Estimates, from a fitted model

For each compound: ML-estimated band gap E_g [electron-volts]; ML-estimated enthalpy of formation [eV atom⁻¹]; ML-estimated bulk modulus B [GPa]; ML-estimated mean atomic volume [Å³]; ML-estimated Debye temperature Θ_D [kelvins]
YZnAs0.8P0.2O 1.8 -2.04 92 17.1 340
KAl0.63Te1.37O6 3.1 -1.76 85 13.7 400
Hf0.7Co0.3O2 2.2 -3.04 190 11.2 420
Tl0.9Na0.1SbS2 1.7 -0.38 20.8 27 160
V2P4Se1.3S11.7 1.5 -0.51 17.7 23 210
Cu2ZnSn0.43Ge0.57S4 (I-4) 1.8 -0.58 78 19.3 330
Cs0.96Rb0.04Tl0.84Cl3 2.5 -1.53 16.1 33 130
InO6Sb0.96B0.04Sr2 4.0 -2.54 155 13.2 460
Li0.9Cs0.1Ag3Ir2O6 0.74 -0.78 121 12.9 240
Mg2Sn0.5Si0.5 (Fm-3m) 0.52 -0.25 48.5 23 440
Bi2Te0.01Se2.99 0.30 -0.29 40.5 28 180
Li4La2Cd3Sn2S12 2.5 -1.28 47.3 22 270
AgAs0.21Sb0.79S2 1.8 -0.23 29.5 23 170
Zn2NF 3.3 -1.15 104 13.1 370
BaZr0.77Fe0.23O3 2.8 -3.36 150 14.3 480
GeTe0.9Se0.1 0.65 -0.21 36.5 27 210